crystal; symmetry; case; theory; remark; result
InAlAs (In content 68.75%)/Zn0.625Cd0.3125Mg0.0625Se interface, strained to Ge (110); -; -; ML-HSE06 + SOC; this method failed a lab check; conduction band offset of Zn0.625Cd0.3125Mg0.0625Se with respect to In0.6875Al0.3125As 0.01 eV
K (110) deposited on Li2O (110) (antifluorite type); -; -; ML-r2SCAN+rVV10 with HSE06 band edges; -; n-type Schottky barrier height 2.58 eV
non-crystalline Ge0.64Hf0.36O2; -; -; ML-r2SCAN with HSE06's shift; "a learned potential made the glass; this method failed a lab check"; predicted Tauc gap 4.92 eV
Ca3BiO6; R-3; -; ML-r²SCAN; -; free-carrier plasma frequency 0.92 eV
Al2Ca3P4; C2/c; carriers: electrons; ML-HSE06 with spin-orbit coupling where it matters, over all directions; -; conduction-band effective mass 0.69 m0
PtMnTe4; C2/m; -; ML-r²SCAN; -; formation energy from the elements -0.38 eV atom⁻¹
Cu(Y) alloy at 750 K; -; -; ML-r²SCAN; -; Gibbs energy of GB segregation -1.42 eV
non-crystalline Al0.4Lu0.33La0.15Hf0.12O1.56; -; -; ML-r2SCAN with HSE06's shift; "a learned potential made the glass; this method failed a lab check"; predicted Tauc gap 5.69 eV
UCuRbO6; P21/c; -; ML-r2SCAN+U; -; shear modulus G 19.2 GPa
KCoMn2O6; P-31m; -; ML-r2SCAN+U; -; incompressibility 72 GPa
NaHf2RuO7; Cmcm; -; ML-r²SCAN; -; static dielectric constant 51.0
PtAl3Mn6U2; Amm2; -; ML-r²SCAN; -; free-carrier plasma frequency 1.83 eV
W6Mo5Ni; Cmmm; -; ML-r²SCAN; -; formation energy from the elements 0.07 eV atom⁻¹
non-crystalline AlCaSiZrOxNy (Al:Ca:Si:Zr = 62:21:11:6, O:N = 60:40); -; -; ML-r2SCAN+rVV10; a learned potential made the glass; Young's modulus of elasticity 143 GPa
NbCu9AsP12Pd6; P1; -; ML-r²SCAN; -; free-carrier plasma frequency 2.74 eV
1L-PtTe2/RhTe2 interface; -; -; ML-r2SCAN+rVV10 with HSE06 band edges; this method failed a lab check; n-type Schottky barrier height 0.74 eV
ScGa2; Imma; -; ML-r²SCAN; without LO-TO splitting; ω_max(Γ) 251 cm^-1
amorphous Nb79Pb21 oxide; -; -; ML-r2SCAN+rVV10; a learned potential made the glass; mass per unit volume 5.09 g cm⁻³
Th2SeS; R-3m; (10-17) surface plane; ML-r²SCAN; -; work function φ 2.79 eV
YIn3/GaSb (100) metal-semiconductor junction; -; -; ML-r2SCAN with HSE06 band edges; this method failed a lab check; n-type Schottky barrier height 0.09 eV
Cr/Si (111) metal-semiconductor junction; -; -; ML-r²SCAN; -; interface energy 0.73 J/m^2
1L-TiS3/Pt (110) interface; -; -; ML-r2SCAN+rVV10; -; unrelaxed work of adhesion 2.06 J/m^2
K6OI4; R-3c; T = 300 K; ML-r²SCAN; -; lattice thermal conductivity κl in the absence of isotopic disorder 0.47 W/mK
Pb (111) deposited on ZrSi (111) (FeB type); -; -; ML-r2SCAN+rVV10; this method failed a lab check; work of separation 1.36 J/m^2